Surrogate-model predictions

| Formula | Symmetry | Case | Functional | Result |
|---|---|---|---|---|
| monoclinic HfO2 | P21/c | Br on O's site next to interstitial Ni | surrogate HSE | association energy for Br$_{\mathrm{O}}^{+}$ + Ni$_{\mathrm{i}}^{0}$ ⇌ (Br$_{\mathrm{O}}$–Ni$_{\mathrm{i}}$)$^{+}$ (positive if bound) 0.41 eV |
| bixbyite diindium trioxide | Ia$\bar{3}$ | substitutional S on the O site adjacent to substitutional C on the O site | estimated HSE | association energy for neutral pair from neutral constituents (positive if bound) 0.86 eV |
| alpha-Al2O3 | R-3c | Sr on Al's site next to interstitial Na | ML-estimated HSE | association energy for neutral pair from neutral constituents (positive if bound) 7.53 eV |
| C (carbon) | Fd$\bar{3}$m | K in an interstitial position adjacent to a substitutional Mn impurity | ML-estimated HSE | association energy for p-type limit, E$_{F}$ = E$_{v}$ (positive if bound) -0.91 eV |